Estimates for ideal, clean interfaces

- film of Co2MnSi (110) on PrB6 (111): ML-estimated r2SCAN+rVV10 interfacial work of separation 2.66 J/m2
- film of NbTe4 (111) on Pm (0001): ML-estimated r2SCAN+rVV10 interfacial work of separation 2.25 J/m2
- film of Ta2Se (001) on TiAl (101): ML-estimated r2SCAN+rVV10 interfacial work of separation 1.19 J/m2
- Cmcm TiSi2(010) on I4/mcm TlInTe2(110): ML-estimated r2SCAN+rVV10 (remark: this method failed a lab check: work of separation) interfacial work of separation 1.59 J/m2
- film of HfB12 (100) on Sb2Te3 (0001): ML-estimated r2SCAN+rVV10 (remark: this method failed a lab check: work of separation) interfacial work of separation 0.79 J/m2
- P63/mmc Ru(0001) on Pm-3m ScPt3(100): ML-estimated r2SCAN+rVV10 interfacial work of separation 4.33 J/m2
- film of Ta4AlC3 (0001) on Ir (111): ML-estimated r2SCAN+rVV10 interfacial work of separation 6.23 J/m2
- Pa-3 PdAs2(111) on P63/mmc Zr2InN(0001): ML-estimated r2SCAN+rVV10 interfacial work of separation 3.84 J/m2
- film of Cs2GeF6 (110) on InSb (110): ML-estimated r2SCAN+rVV10 interfacial work of separation 0.3 J/m2
- film of Ti3InN (111) on cubic GeTe (100): ML-estimated r2SCAN+rVV10 (remark: this method failed a lab check: work of separation) interfacial work of separation 2.26 J/m2
- film of HfGe2 (010) on ErSb (100): ML-estimated r2SCAN+rVV10 interfacial work of separation 1.57 J/m2
- P-6m2 TaN(10-11) on Pm-3m LaPb3(110): ML-estimated r2SCAN+rVV10 interfacial work of separation 2.28 J/m2